Note: every value here is a machine-learned estimate of the named method's result; none was calculated or measured. Some random noise has been added.

The surrogate r2SCAN functional places the relaxed adhesion energy (work per area to split the interface, minimized over which surface keeps the impurity) for a film of W(110) on MoSi2(101) (molybdenum disilicide structure) with 6.2e14 atoms/cm² of B at the interface (remark: not checked against measurements) at 3.7 J/m2.
Checked the surrogate r2SCAN solute segregation energy (energy with the dopant at its preferred interface site less that with it in the semiconductor) for the Hf3Si2/Si(111) interface with substitutional S (remark: an idealized interface) and got -2.3 eV.
Within surrogate HSE06, the defect binding energy (pair and separate parts all uncharged, positive means bound) for one Cd atom in place of a host Si atom in the first coordination shell of an extra F atom between lattice sites in SiGe, ordered as zinc blende (the real alloy is random) comes to 0.7 eV.
Modelling interstitial Ni and an interstitial W atom on neighbouring sites in silicon with surrogate HSE06, one finds that the binding energy (separated minus paired, all defects neutral) is about 0.9 eV.
Note that the surrogate HSE06 pairwise binding energy for the nearest-neighbour pair of Se occupying one O site and the B interstitial in In2O3 (Ia-3) (remark: all defects neutral) is about 0.24 eV.
The pair binding energy obtained with surrogate HSE06 for a single Cl atom replacing Te and a single Be atom replacing Cd in adjacent positions in the CdTe lattice (remark: all defects neutral) is 0.2 eV.
Q: What is the surrogate r2SCAN+rVV10 work of separation (relaxed, with the impurity staying on whichever surface gives the lower energy) for the Ag(111)/B-ended TiB2(0001) (aluminium diboride structure) boundary decorated with 7.2 atoms of O per square nanometre (remark: this method has passed no lab check, and failed one on pairs that react)? A: 1.72 J/m2.
Based on surrogate r2SCAN+rVV10, the work of separation (relaxed, with the impurity staying on whichever surface gives the lower energy) for Cu(001)/SiC(11-20) (4H structure) with 0.62 ML of B between film and substrate (remark: this method failed its lab check) is estimated at 2.9 J/m2.
